monoclinic VWB3 (P21/c) by ML-DFT-r2SCAN => imaginary part of the interband dielectric function at 1 eV 52.9
monoclinic Ba2Pt2Au (C2/c) by ML-DFT-r2SCAN => imaginary part of the interband dielectric function at 1 eV 19.3
Ba2YBi5Pt5 (P2/c) by ML-DFT-r2SCAN => imaginary part of the interband dielectric function at 1 eV 26.8
tetragonal Zr4SiAl (P4/mmm) by ML-DFT-r2SCAN => imaginary part of the interband dielectric function at 1 eV 33.8